# Machine-learning estimates for real and hypothetical materials

We ran ML-PBEsol on the (111) surface of orthorhombic RuNi intermetallic (Pmma) and found that its surface energy is 2.7 J/m2.
When the (11-20) surface of NaPt2Al (P-62m) is calculated with ML-r2SCAN, the surface energy is 1.1 J/m2.
When the (11-1) surface of monoclinic MnRh16Ga7 intermetallic (Cm) is calculated with ML-r2SCAN, the surface energy is 2.1 J/m2.
We ran ML-r2SCAN on the (021) surface of orthorhombic ScPd3 intermetallic (Pmmn) and found that its surface energy is 1.7 J/m2.
We ran ML-r2SCAN on the (01-15) surface of rhombohedral CrCu intermetallic (R-3m) and found that its surface energy is 2.0 J/m2.
We ran ML-r2SCAN on the (10-11) surface of hexagonal vanadium beryllium nitride (V3BeN2) (P63/mmc) and found that its surface energy is 2.2 J/m2.
We ran ML-r2SCAN on the (121) surface of ZrSiN2 (Pnma) and found that its surface energy is 1.4 J/m2.
We ran ML-r2SCAN on the (023) surface of orthorhombic titanium aluminum carbide (Ti3AlC) (Cmcm) and found that its surface energy is 2.2 J/m2.